Estimated by a model fitted to DFT

## Mo2C (101) [Pbcn]/Pt2Te3 (0001) [R-3m]
ML-predicted r²SCAN+rVV10 results
work of separation: 2.07 J/m²

## C2/m Nb6C5(021) on P4/nmm BiOCl(001)
ML-predicted r²SCAN+rVV10 results
remark: this method failed a lab check: work of separation
work of separation: 0.91 J/m²

## CuAl2 (110) [I4/mcm]/Sr3Sn2O7 (100) [Cmcm]
ML-predicted r²SCAN+rVV10 results
remark: this method failed a lab check: work of separation
work of separation: 1.52 J/m²

## MoB2 (01-12) [R-3m]/NbRu (111) [P4/mmm]
ML-predicted r²SCAN+rVV10 results
work of separation: 4.36 J/m²

## LaB6 (111) [Pm-3m]/Cu3Ge (100) [Pmmn]
ML-predicted r²SCAN+rVV10 results
work of separation: 1.69 J/m²

## YbIn (110) [Pm-3m]/C (100) [Fd-3m]
ML-predicted r²SCAN+rVV10 results
remark: this method failed a lab check: work of separation
work of separation: 2.65 J/m²

## P63/mmc Zn(10-10) on Cmcm TiSi2(001)
ML-predicted r²SCAN+rVV10 results
work of separation: 1.74 J/m²

## Mo2C (101) [Pbcn]/NiAl (111) [Pm-3m]
ML-predicted r²SCAN+rVV10 results
work of separation: 4.27 J/m²

## ZnGa2Te4 (100) [I-4]/LaSF (001) [P4/nmm]
ML-predicted r²SCAN+rVV10 results
work of separation: 0.26 J/m²

## Os (10-11) [P6_3/mmc]/Ti2O (01-11) [P-3m1]
ML-predicted r²SCAN+rVV10 results
work of separation: 5.2 J/m²

## Na (110) coating on SrHfO3 (001) (orthorhombic perovskite structure)
ML-predicted r²SCAN+rVV10 results
remark: this method failed a lab check: a work of adhesion's change between two substrates
work of separation: 0.71 J/m²

## Zr2Ni (101) [I4/mcm]/MgAg (100) [Pm-3m]
ML-predicted r²SCAN+rVV10 results
work of separation: 2.74 J/m²

## Na (110) coating on Ti-terminated Ti2SC (0001) (211 MAX structure)
ML-predicted r²SCAN+rVV10 results
remark: this method has passed no lab check, and failed one on pairs that react
work of separation: 1.24 J/m²

## Pm-3m RuAl(110) on Pm-3m Ti3InN(111)
ML-predicted r²SCAN+rVV10 results
work of separation: 4.45 J/m²

## CuAu3 (100) [Pm-3m]/Na (110) [Im-3m]
ML-predicted r²SCAN+rVV10 results
work of separation: 1.68 J/m²

## La (0001) [P6_3/mmc]/HfC (100) [Fm-3m]
ML-predicted r²SCAN+rVV10 results
work of separation: 2.2 J/m²